Calculated results with some random noise added

Calculations on Pᵢ migration in 3C-SiC [F-43m, cubic] (+1 charge state, unpaired electrons: 2) with approximate hybrid DFT (HSE06) (remark: If the spin changes on the way, to 0 unpaired electrons, the barrier in HSE06 could be as low as 2.20 eV) yield a migration barrier (in all three dimensions) of 2.63 eV.

Calculations on vacancy-mediated Ge diffusion on the Al sublattice in zincblende AlAs [F-43m, cubic] (-2 charge state) with approximate hybrid DFT (HSE06) yield a migration barrier (in all three dimensions) of 1.91 eV.

Calculations on Br migration by the interstitial mechanism in HfSiO4 [I41/amd] (zircon-type, charge -1) with approximate hybrid DFT (HSE06) (remark: In r2SCAN a form with the displaced host atom further from the guest, or the host further rearranged, lies up to 1.1 eV below the lowest compact form) yield a migration barrier (along [0 0 1]) of 0.17 eV.

With approximate hybrid DFT (HSE06), we obtain for Pdᵢ migration in polar orthorhombic HfO₂ [Pca2₁, orthorhombic] (neutral) a migration barrier (along [0 0 1]) of 0.82 eV.

With approximate DFT (r2SCAN), we obtain for Al migration by the interstitial mechanism in BN [P63/mmc] (hexagonal, charge +1) a migration barrier (within the (0 0 1) plane) of 0.26 eV.

With approximate DFT (r2SCAN), we obtain for Crᵢ migration in wurtzite GaN [P6₃mc, hexagonal] (+3 charge state, unpaired electrons: 3) a migration barrier (within the (0 0 1) plane) of 2.16 eV.

Calculations on vacancy-mediated Ta diffusion on the Ti sublattice in C54 TiSi₂ [Fddd, orthorhombic] with approximate DFT (r2SCAN) yield a migration barrier (in all three dimensions) of 4.57 eV.

With approximate DFT (r2SCAN), we obtain for Alᵢ migration in bixbyite In₂O₃ [Ia-3, cubic] (+3 charge state) a migration barrier (in all three dimensions) of 1.15 eV.

With approximate DFT (r2SCAN), we obtain for Ptᵢ migration in diamond-cubic C [Fd-3m, cubic] (neutral) a migration barrier (in all three dimensions) of 4.82 eV.

With approximate DFT (r2SCAN), we obtain for Pᵢ migration in orthorhombic Si₂N₂O [Cmc2₁, orthorhombic] (+1 charge state) a migration barrier (along [0 0 1]) of 0.97 eV.

With approximate DFT (r2SCAN), we obtain for Auᵢ migration in zincblende ZnSe [F-43m, cubic] (+1 charge state) a migration barrier (in all three dimensions) of 0.4 eV.

Calculations on vacancy-mediated P diffusion on the Ge sublattice in diamond-cubic Ge [Fd-3m, cubic] (-1 charge state) with approximate DFT (r2SCAN) (remark: At the lowest form or the saddle a carrier is only weakly bound, and spreads over much of the supercell) yield a migration barrier (in all three dimensions) of 0.81 eV.